Estimated by a model fitted to DFT

compound; space group; system; theory; remark; result
α-Al2O3; -; Sn occupying one Al site next to one C atom in place of a host O atom; estimated HSE06; shallow levels aren't counted; ε(-1/-3) − E_V 7.14 eV
alpha-quartz SiO2; P3221; Ga substituting for Si paired with the Be interstitial at nearest-neighbour distance; surrogate HSE06; shallow levels aren't counted; +1/-1 level relative to the VBM 6.12 eV